Estimates only: a machine-learned model predicted what each named method would give, and no value below is a calculation or measurement. Some random noise has been added.

With ML-estimated DFT (r2SCAN), the relaxed separation work (lower of the values for leaving the impurity on the film or on the substrate) for the CuPd(110)/IrO2(100) (rutile type) boundary decorated with 7.1 atoms/nm² of C (remark: not checked against measurements) is 1.2 J/m².
The ML-estimated DFT (r2SCAN) interfacial work of separation for RuAl(110)/HfO2(210) (polar orthorhombic hafnia structure) with 13.1 atoms of H per square nanometre between film and substrate (remark: not checked against measurements) is 0.8 J/m².
ML-estimated hybrid DFT (HSE06) predicts the association energy (isolated defects minus complex) for neutral defects for a H interstitial next to a substitutional Sb impurity at the Si site in zinc-blende SiGe (F-43m, ordered mixed crystal) to be 0.3 eV.
The table lists the ML-estimated hybrid DFT (HSE06) pairing energy (neutral pair from neutral constituents, energy cost of separating the pair) for a nearest-neighbor $\mathrm{Si_{O}}$–$\mathrm{O_{i}}$ pair in rhombohedral perovskite lanthanum aluminium oxide as about 4.20 eV.
The predicted E_b (energy cost of separating the pair) for neutral pair from neutral constituents for a substitutional Ga impurity adjacent to a Cl interstitial defect in diamond cubic Si (Fd3̄m, no. 227), using ML-estimated hybrid DFT (HSE06), is 1.0 eV.
The predicted work of separation (relaxed separated slabs minus the joined interface, per unit area, with the impurity on its preferred side) for YF3(111) (β-YF3 type) covered first with 13.4 atoms/nm² of Si and then with In(101) (remark: this method failed a lab check: a work of adhesion's change between two substrates), using ML-estimated r2SCAN+rVV10, is 0.7 J/m².
System: Li on Ge's site next to Pt on Si's site in zinc-blende SiGe (F-43m, an ordered alloy); functional: ML-estimated hybrid DFT (HSE06); binding energy (positive if they attract) (between neutral defects): 2.32 eV.
System: a pair made of Mo at an interstitial site and Ti at an interstitial site in fluorite ceria; functional: ML-estimated hybrid DFT (HSE06); binding energy (positive if they attract) (between neutral defects): about 0.4 eV.
Using ML-estimated hybrid DFT (HSE06), we find that the binding energy (positive if they attract) (between neutral defects) for a lithium–ruthenium defect pair (Li_i–Ru_i) in baddeleyite (O2Zr) is 1.3 eV.
Evaluating the relaxed interfacial work of separation for the CoAl(110)/Al-terminated AlB2(0001) (aluminium diboride type) junction incorporating C at 0.62 monolayer coverage (remark: this method has passed no lab check, and failed one on pairs that react) with ML-estimated r2SCAN+rVV10 gives 2.2 J/m².
The interfacial segregation energy (energy at the preferred interface site, taking the semiconductor interior as zero) that ML-estimated DFT (r2SCAN) assigns to interstitial S at the junction of PtTe2 (relaxed from COD 1537197) and Si(110) (remark: an idealized interface) is -2.2 eV.
The ML-estimated hybrid DFT (HSE06) value of the trap binding energy (last interstitial only, all species neutral, positive if trapped) for diamond cubic Si (Fd-3m) containing interstitial Au attached to a single Sn4V defect is 2.5 eV.
Going by ML-estimated hybrid DFT (HSE06), the pair binding energy (positive if bound) for neutral pair from neutral constituents for the S_Ge–As_Ge complex in zinc-blende SiGe (an ordered alloy) should be 0.6 eV.
The complex binding energy (positive means attraction) for neutral pair from neutral constituents for a Sn atom occupying a Hf lattice site complexed with a S atom occupying an O lattice site in ferroelectric orthorhombic HfO₂, according to ML-estimated hybrid DFT (HSE06), is about 1.18 eV.
Note that the ML-estimated hybrid DFT (HSE06) pairing energy for neutral defects (energy cost of separating the pair) for a phosphorus dopant on a silicon site paired with a bromine dopant on a silicon site in zinc blende SiGe (F-43m, ordered alloy) is 0.9 eV.
Using ML-estimated hybrid DFT (HSE06), we find that the E<sub>b</sub> (neutral pair from neutral constituents, positive means attraction) for the gold-antimony pair (Au<sub>Zn</sub>–Sb<sub>Te</sub>) in zinc-blende ZnTe is 0.73 eV.
Here the binding energy (positive if they attract) (between neutral defects) for the (Co_{i}–Te_{O}) defect complex in cuprite (Cu2O) is given by ML-estimated hybrid DFT (HSE06) as 0.0 eV.
